Approximate values: calculated results with some random noise added.

Note on OsY/alumina (remark: a learned potential made the glass): unrelaxed W_sep with approximate DFT (r2SCAN) is about 2.8 J/m2.
Result for the C dopant occupying the Ge position surrounded by 7 Ti and 1 Si within amorphous Ti0.33(Si,Ge)0.67 in contact with Si0.5Ge0.5 (site 9 of sample 2), approximate r2SCAN (VASP, relaxed) level, shift in the Schottky barrier for electrons: -0.05 eV.
For the binding energy for Fermi level in the middle of the gap (positive if bound) of a Ta–Ge defect pair (TaZr–GeZr) in monoclinic zirconium oxide (#14), approximate hybrid DFT (HSE06) yields about 0.0 eV.
This section concerns the S-on-As substitutional defect at the interface of Al0.5Ga0.5As on (001)-oriented GaAs (sheet concentration of 1.56×10¹⁴ atoms/cm²), whose bulk-to-interface segregation energy ΔE_seg (GaAs bulk reference) in approximate DFT (r2SCAN) is -0.19 eV.
In the case of a vacancy–F defect pair (VAl–FO) in theta-aluminium oxide (#12), the binding energy for neutral pair from neutral constituents (positive if bound) from approximate hybrid DFT (HSE06) is about 6.91 eV.
If you need the trap level E_t − E_v (1+/2+) for a N–F defect pair (NO–FO) in cubic magnesia (#225), approximate PBE0 gives about 0.77 eV.
The value we adopt for the approximate hybrid DFT (HSE06) metastable trap depth E_c − E_t (2−/1−) of S on O's site next to Sr on Hf's site in monoclinic HfO2 (P21/c) is about 3.0 eV.
For a H–vacancy defect pair (H_i–v_Al) in theta-aluminium oxide (remark: v_Al–H_i(-4) may not be converged), the metastable trap level E_t − E_v (4−/3−) expected from approximate hybrid DFT (HSE06) is about 4.7 eV.
Approximate r2SCAN+rVV10 unrelaxed work of adhesion for 1L-antimonene in contact with gold(110): 0.8 J/m2.
Result for Si_Al, Si_Ga or Si_In at the In0.5Al0.5P/In0.5Ga0.5P(001) interface (sheet concentration of 1.55×10¹⁴ atoms/cm²), approximate DFT (r2SCAN) level, bulk-to-interface segregation energy ΔE_seg (In0.5Al0.5P bulk reference): -0.2 eV.
Going by approximate hybrid DFT (HSE06), the trap depth E_c − E_t (3−/1−) for an O–H defect pair (O_i–H_i) in monoclinic ordered Hf0.5Zr0.5O2 (#7, ordered alloy) should be 1.3 eV.
